| Crystal | Functional | Remark | Result |
|---|---|---|---|
| LiBr (100) [Fm-3m] on top of Sr2Si (100) [Pnma] | ML-r²SCAN+rVV10 with HSE06 band edges | - | valence band offset of LiBr with respect to Sr2Si -4.20 eV |
| HfO2 (110) [Fm-3m] on top of AlInN2 (100) [Pmc21] [wurtzite (11-20)] | ML-r²SCAN+rVV10 with HSE06 band edges | - | valence band offset of HfO2 with respect to AlInN2 -1.71 eV |
| Zr3GeO8 (001) [I-42m] on top of BaSiO3 (001) [P212121] | ML-r²SCAN+rVV10 with HSE06 band edges | - | valence band offset of Zr3GeO8 with respect to BaSiO3 -0.02 eV |
| NaErS2 (10-14) [R-3m] on top of Te (10-10) [P3121] | ML-r²SCAN+rVV10 with HSE06 band edges | 4f levels left out | valence band offset of NaErS2 with respect to Te -1.24 eV |
| InSb (110) [F-43m] on top of Ba2CaWO6 (001) [I4/m] | ML-r²SCAN+rVV10 with HSE06 band edges | - | valence band offset of InSb with respect to Ba2CaWO6 3.06 eV |
| Bi2O2S (021) [Pnnm] on top of BAs (110) [F-43m] | ML-r²SCAN+rVV10 with HSE06 band edges | - | valence band offset of Bi2O2S with respect to BAs -1.24 eV |
| Pa-3 PtAs2(100) on P42/mnm SnO2(101) | ML-r²SCAN+rVV10 with HSE06 band edges | - | valence band offset of PtAs2 with respect to SnO2 2.44 eV |
| GeO2 (10-11) [P3121] on top of MgCl2 (0001) [P-3m1] | ML-r²SCAN+rVV10 with HSE06 band edges | - | valence band offset of GeO2 with respect to MgCl2 -0.86 eV |
| Ca4Bi2O (001) [I4/mmm] on top of ZrO2 (110) [Fm-3m] | ML-r²SCAN+rVV10 with HSE06 band edges | - | valence band offset of Ca4Bi2O with respect to ZrO2 4.43 eV |
| Pr2O2Se (0001) [P-3m1] on top of NaRhO2 (10-14) [R-3m] | ML-r²SCAN+rVV10 with HSE06 band edges | 4f levels left out | valence band offset of Pr2O2Se with respect to NaRhO2 0.16 eV |
| BaF2 (111) [Fm-3m] on top of LiI (111) [Fm-3m] | ML-r²SCAN+rVV10 with HSE06 band edges | - | valence band offset of BaF2 with respect to LiI -3.83 eV |
| Li2Te (111) [Fm-3m] on top of InSe (0001) [R3m] | ML-r²SCAN+rVV10 with HSE06 band edges | - | valence band offset of Li2Te with respect to InSe 0.97 eV |
| Na3AgO2 (110) [Ibam] on top of ZnSe (110) [F-43m] | ML-r²SCAN+rVV10 with HSE06 band edges | - | valence band offset of Na3AgO2 with respect to ZnSe 0.47 eV |
| Ba2ZnO3 (001) [C2/c] on top of ScF3 (100) [Pm-3m] | ML-r²SCAN+rVV10 with HSE06 band edges | - | valence band offset of Ba2ZnO3 with respect to ScF3 3.60 eV |
| BiOI (001) [P4/nmm] on top of WSe2 (0001) [P63/mmc] | ML-r²SCAN+rVV10 with HSE06 band edges | - | valence band offset of BiOI with respect to WSe2 -1.85 eV |
| Ca4Al6O13 (100) [I-43m] on top of BaAl2O4 (0001) [P6322] | ML-r²SCAN+rVV10 with HSE06 band edges | - | valence band offset of Ca4Al6O13 with respect to BaAl2O4 -0.03 eV |
| Cs2TeBr6 (100) [Fm-3m] on top of K2PtS2 (011) [Immm] | ML-r²SCAN+rVV10 with HSE06 band edges | - | valence band offset of Cs2TeBr6 with respect to K2PtS2 -1.62 eV |
| CuAlS2 (101) [I-42d] on top of HoNiSb (110) [F-43m] | ML-r²SCAN+rVV10 with HSE06 band edges | 4f levels left out | valence band offset of CuAlS2 with respect to HoNiSb -1.38 eV |
| LiOH (001) [P4/nmm] on top of KF (100) [Fm-3m] | ML-r²SCAN+rVV10 with HSE06 band edges | - | valence band offset of LiOH with respect to KF 1.65 eV |
| K2O (110) [Fm-3m] on top of CuGaS2 (101) [I-42d] | ML-r²SCAN+rVV10 with HSE06 band edges | - | valence band offset of K2O with respect to CuGaS2 0.03 eV |
| Pm-3m PbTiO3(100) on Cmcm InPO4(011) | ML-r²SCAN+rVV10 with HSE06 band edges | - | valence band offset of PbTiO3 with respect to InPO4 1.76 eV |
| P-4m2 Ga2AsP(100) [zincblende (110)] on R-3m CaCN2(01-12), fit 2 | ML-r²SCAN+rVV10 with HSE06 band edges | - | valence band offset of Ga2AsP with respect to CaCN2 2.06 eV |
| BaCu4S3 (010) [Cmcm] on top of BaSnO3 (100) [Pm-3m] | ML-r²SCAN+rVV10 with HSE06 band edges | - | valence band offset of BaCu4S3 with respect to BaSnO3 2.41 eV |
| ZnSnF6 (01-12) [R-3] on top of BeSe (100) [F-43m] | ML-r²SCAN+rVV10 with HSE06 band edges | - | valence band offset of ZnSnF6 with respect to BeSe -5.07 eV |
| PrBr3 (10-11) [P63/m] on top of AlInN2 (010) [Pmc21] [wurtzite (10-10)], lattice match 3 | ML-r²SCAN+rVV10 with HSE06 band edges | 4f levels left out | valence band offset of PrBr3 with respect to AlInN2 -0.95 eV |
| Ga3PO7 (11-20) [R3m] on top of RuP2 (001) [Pnnm] | ML-r²SCAN+rVV10 with HSE06 band edges | - | valence band offset of Ga3PO7 with respect to RuP2 -3.21 eV |
| F-43m CdSe(110) on Fddd Sc2S3(001) | ML-r²SCAN+rVV10 with HSE06 band edges | - | valence band offset of CdSe with respect to Sc2S3 0.18 eV |
| R-3m RbNdSe2(10-14) on R3c BiAlO3(11-20) | ML-r²SCAN+rVV10 with HSE06 band edges | 4f levels left out | valence band offset of RbNdSe2 with respect to BiAlO3 1.82 eV |
| Ag2ZnSiS4 (010) [Pc] on top of AlP (110) [F-43m] | ML-r²SCAN+rVV10 with HSE06 band edges | - | valence band offset of Ag2ZnSiS4 with respect to AlP -0.43 eV |
| P4/ncc Sr3SiO5(101) on F-43m BP(111)B | ML-r²SCAN+rVV10 with HSE06 band edges | - | valence band offset of Sr3SiO5 with respect to BP -2.60 eV |
| Fm-3m Ba2MgWO6(111) on Cmcm InPO4(010) | ML-r²SCAN+rVV10 with HSE06 band edges | - | valence band offset of Ba2MgWO6 with respect to InPO4 2.86 eV |
| Si (100) [Fd-3m] on top of Ca3VN3 (100) [Cmcm] | ML-r²SCAN+rVV10 with HSE06 band edges | - | valence band offset of Si with respect to Ca3VN3 0.45 eV |